Estimated by a model fitted to DFT

Calculations on a Na–S defect pair (Na_{Hf}–S_{O}) in baddeleyite-type HfO2 with ML-estimated HSE06 hybrid DFT (remark: shallow levels aren't counted) yield a (5+/3+) thermodynamic transition level above the valence band edge of 1.15 eV.
Calculations on a Cu–F defect pair (Cu_{Al}–F_{i}) in theta-Al2O3 with ML-estimated HSE06 hybrid DFT yield an E_bind (positive = bound) for Cu_{Al}⁰ + F_{i}⁰ -> (Cu_{Al}-F_{i})⁰ of 0.79 eV.
Calculations on a N–Cl defect pair (N_{Si}–Cl_{i}) in 4H-SiC (P6_3mc) with estimated HSE06 hybrid DFT yield an E_bind (positive = bound) for E_F at midgap of 1.65 eV.
Calculations on Na on Si's site next to interstitial F in α-quartz SiO2 (P3221) with ML-estimated HSE06 hybrid DFT yield an E_bind (positive = bound) for E_F at midgap of 0.35 eV.
Calculations on a Ga–Zr defect pair (Ga_{Si}–Zr_{Si}) in c-Si with estimated HSE06 hybrid DFT (remark: shallow levels aren't counted) yield a (+/0) thermodynamic transition level above the valence band edge of 0.09 eV.
Calculations on a vacancy–Cu defect pair (V_{Zr}–Cu_{i}) in HfZrO4 (Pc) (modeled as an ordered alloy) with ML-HSE06 hybrid DFT yield an E_bind (positive = bound) for V_{Zr}⁻ + Cu_{i}²⁺ -> (V_{Zr}-Cu_{i})⁺ of 2.53 eV.
Calculations on Ta on Ga's site next to Zn on Ga's site in β-Ga2O3 (C2/m) with ML-estimated HSE06 hybrid DFT yield an E_bind (positive = bound) for neutral defects of 3.43 eV.
With ML-HSE06 hybrid DFT, we obtain for a Si–vacancy defect pair (Si_{Ga}–V_{N}) in wurtzite GaN (remark: shallow levels aren't counted) a (2+/+) thermodynamic transition level above the valence band edge of 2.43 eV.
Calculations on a F–Be defect pair (F_{O}–Be_{i}) in rutile GeO2 with ML-HSE06 hybrid DFT yield an E_bind (positive = bound) for F_{O}⁺ + Be_{i}²⁺ + 2 e⁻ -> (F_{O}-Be_{i})⁺ of 0.19 eV.
With estimated HSE06 hybrid DFT, we obtain for a Mg–Sc defect pair (Mg_{Ti}–Sc_{Ti}) in rutile TiO2 (P4_2/mnm) an E_bind (positive = bound) for Mg_{Ti}²⁻ + Sc_{Ti}⁻ -> (Mg_{Ti}-Sc_{Ti})³⁻ of -0.17 eV.
Calculations on the Mn–vacancy pair moving on the Y sublattice in bixbyite Y2O3 (q = -4) with estimated r2SCAN meta-GGA yield a migration barrier of 2.2 eV.
Calculations on a P–vacancy defect pair (P_{Al}–V_{Al}) in wurtzite AlN with ML-predicted HSE06 hybrid DFT yield an E_bind (positive = bound) for P_{Al}⁰ + V_{Al}³⁻ -> (P_{Al}-V_{Al})³⁻ of 0.81 eV.
Calculations on a Ca–Ga defect pair (Ca_{Ga}–Ga_{As}) in zincblende GaAs with ML-predicted HSE06 hybrid DFT (remark: shallow levels aren't counted) yield a (+/0) thermodynamic transition level above the valence band edge of 0.12 eV.
With surrogate HSE06 hybrid DFT, we obtain for an I–O defect pair (I_{Ge}–O_{i}) in Ge-I (remark: shallow levels aren't counted) a (2+/+) thermodynamic transition level below the conduction band edge of 0.42 eV.
Calculations on the P–vacancy pair moving on the O sublattice in wurtzite BeO (q = +3) with ML-r2SCAN meta-GGA yield a migration barrier of 2.76 eV.